# Approximate values from a learned model for materials that may not exist (not calculations)

Sr3VFe3O8 in C2/m by ML-r²SCAN+U => hole mass 4 m_e